We used a machine-learned model to estimate what the named method would give for every value below; these are not calculations or measurements. Some random noise has been added.

The estimated r2SCAN functional places the dopant segregation energy (positive if the dopant prefers the semiconductor interior to every interface site) for the Al_i defect at the interface that Ge(111) forms with ZrMo2 (relaxed from COD 1522745) (remark: an idealized interface) at about -2.2 eV.
With exchange and correlation described by estimated HSE06, the interstitial trapping energy for an extra Ag atom between lattice sites attached to the dopant-decorated vacancy Ga3V in silicon (remark: all defects neutral) is 3.39 eV.
Estimated r2SCAN predicts the interfacial work of separation for HfO2(001) (tetragonal zirconia structure) covered first with O at a coverage of 0.58 ML and then with Cd(0001) (remark: not checked against measurements) to be about 0.49 J/m².
Property: neutral-pair binding energy; system: the nearest-neighbour pair of the Cu-on-C substitution and Ag on a host lattice site in diamond; estimated HSE06 value: 2.7 eV.
Property: pair binding energy; system: one Pt atom in an interstitial position directly beside substitutional Cu on the Ge site in SiGe (F-43m) (remark: all defects neutral); estimated HSE06 value: 2.1 eV.
Estimated r2SCAN puts the work of separation (relaxed, with the impurity staying on whichever surface gives the lower energy) for a layer of Ni(001) on a substrate of delafossite-type PdCoO2(01-12) with C at an areal density of 7.3 nm^-2 sandwiched between them (remark: not checked against measurements) at 1.4 J/m².
Estimated r2SCAN puts the segregation energy (negative when the best interface site is more stable than a site inside the semiconductor) for a single S interstitial at the interface of Mo3Si on Ge(001) (remark: an idealized interface) at about -2.1 eV.
Method: estimated HSE06; property: pairing energy (isolated neutral defects minus neutral pair, positive if bound); structure: an interstitial Sc atom paired with Sb occupying one Al site at nearest-neighbour distance in AlN; value: about 0.26 eV.
If you need the total binding energy (energy released on assembling the neutral cluster from isolated neutral defects) for the dopant-decorated vacancy AsB2V in silicon, estimated HSE06 gives 3.0 eV.
Result for a defect pair in SiGe with one B atom in an interstitial position next to Li at a site normally held by Ge, estimated HSE06 level, pair binding energy (energy of the isolated neutral defects minus that of the neutral pair): about 5.2 eV.
